Machine-learning estimates, not calculations

With surrogate r²SCAN+rVV10, we obtain for an YPt₃(110)/Nb₂B₃(010) junction an interfacial work of separation of 4.75 J m⁻².
Calculations on a Zr(0001)/MgAu(100) junction with surrogate r²SCAN+rVV10 yield an interfacial work of separation of 3.16 J m⁻².
With surrogate r²SCAN+rVV10, we obtain for a VB₂(101̄2)/TaN(101̄0) [P6̄2m] junction an interfacial work of separation of 3.93 J m⁻².
With surrogate r²SCAN+rVV10, we obtain for a CaSO₄(001)/NiF₂(100) junction an interfacial work of separation of 0.61 J m⁻².
With surrogate r²SCAN+rVV10, we obtain for I41/amd YSi2(001) on P-3m1 CaZn2As2(10-11) (remark: this method failed a lab check: work of separation) an interfacial work of separation of 0.89 J m⁻².
With surrogate r²SCAN+rVV10, we obtain for a Ru(101̄0)/Zr₅Al₃C(101̄0) junction an interfacial work of separation of 4.71 J m⁻².
With surrogate r²SCAN+rVV10, we obtain for a ThNi₂(0001)/zinc-blende BN(110) junction (remark: this method failed a lab check: work of separation) an interfacial work of separation of 1.93 J m⁻².
Calculations on a Ru₂B₃(101̄0)/InAs(110) junction with surrogate r²SCAN+rVV10 (remark: this method failed a lab check: work of separation) yield an interfacial work of separation of 1.62 J m⁻².
With surrogate r²SCAN+rVV10, we obtain for a TiH₂(112)/SnSe(100) [Pnma] junction (remark: this method failed a lab check: work of separation) an interfacial work of separation of 0.93 J m⁻².
Calculations on a CuAl₂(110)/Nb₃B₂(100) junction with surrogate r²SCAN+rVV10 yield an interfacial work of separation of 3.51 J m⁻².
Calculations on the LaScO₃(001)/AgMg(110) interface with surrogate r²SCAN+rVV10 (remark: this method failed a lab check: a work of adhesion's change between two substrates) yield an interfacial work of separation of 1.33 J m⁻².
Calculations on the zinc blende-structured SiC(110)/Ag(111) interface with surrogate r²SCAN+rVV10 (remark: this method failed its lab check) yield an interfacial work of separation of 1.94 J m⁻².
Calculations on P-3m1 PtSe2(0001) on P-3m1 HfSe2(0001) with surrogate r²SCAN+rVV10 (remark: this method failed a lab check: work of separation) yield an interfacial work of separation of 0.34 J m⁻².
With surrogate r²SCAN+rVV10, we obtain for a LuPd(110)/Sc₂Se₃(001) junction (remark: this method failed a lab check: work of separation) an interfacial work of separation of 1.31 J m⁻².
With surrogate r²SCAN+rVV10, we obtain for a HgCdTe₂(100) [zincblende (110)]/BaS₃(001) junction an interfacial work of separation of 0.37 J m⁻².
Calculations on Pnnm PtGe2(110) on I4/mmm SnF4(001) with surrogate r²SCAN+rVV10 (remark: this method failed a lab check: work of separation) yield an interfacial work of separation of 0.31 J m⁻².